# Machine-learning estimates for possibly hypothetical materials (not first-principles results)

When the Rh(100)/1L PtSe2 junction is calculated with ML-r2SCAN+rVV10, the unrelaxed interfacial cleavage energy is 1.95 J m-2.
When MoB on ZnO(0001) is calculated with ML-r2SCAN with HSE06 band edges (remark: this method failed a lab check), the n-SBH is -0.31 eV.
We ran ML-HSE06 on melt-quenched amorphous Si0.61Ta0.25Ti0.14O1.49N0.42 (remark: a learned potential made the glass) and found that its predicted bandgap with tail states is 3.32 eV.
We ran ML-r2SCAN+rVV10 with HSE06 band edges on Ir(111) on a Sr2TiO4(001) (K2NiF4 structure) substrate and found that its n-SBH is 1.28 eV.
We ran ML-r2SCAN on PtCu5 in C2/m, No. 12 and found that its α_V/3 at room temperature is 13.4 ppm/K.
When the (100) surface of Sr2CaRuO6 in P2_1/c, No. 14 is calculated with ML-RPBE, the RPBE-calculated adsorption energy E_ads for CO is -0.84 eV.
When Cs4Rb2MgNi2O24 in P2_12_12_1, No. 19 is calculated with ML-r2SCAN+U, the m_e* is 23.3 m_0.
When the GaAs/GaAs0.8125P0.1875 heterojunction, (110) orientation, at the in-plane lattice constant of Al0.4375Ga0.5625P is calculated with ML-HSE06 with spin–orbit coupling (remark: this method failed a lab check), the ΔE_v (first layer relative to the second layer) is 0.13 eV.
We ran ML-r2SCAN on Sr7Pd17 in P6_322, No. 182 and found that its predicted electronic band gap is 0.00 eV.
We ran ML-r2SCAN+rVV10 on melt-quenched amorphous (SiO2)0.5(CaO)0.36(WO3)0.14 (remark: a learned potential made the glass) and found that its elastic modulus is 60 GPa.
We ran ML-HSE06 on ordered BeGeAs1.5P0.5 in P2_1, No. 4 and found that its optical dielectric constant is 10.3.
When Cs3SrBiZrTe3 in P-1, No. 2 is calculated with ML-r2SCAN, the mean κ_lat at room temperature with no phonon–isotope scattering (r2SCAN phonon BTE) is 0.251 W/(m·K).
When the (100) surface of Sc3O4 in Pnma, No. 62 is calculated with ML-r2SCAN, the surface energy is 1.30 J m-2.
When the (10-12) surface of SrBeGeO4 in P6_3, No. 173 is calculated with ML-r2SCAN, the IP is 5.70 eV.
We ran ML-HSE06 on Tl2CePuSe4 in P21 and found that its predicted electronic band gap is 2.20 eV.
When the nickel–silicon anti-site defect pair in NiSi in P2_13, No. 198 (charge: 0) is calculated with ML-r2SCAN, the energy cost of swapping two nearby atoms is 1.53 eV.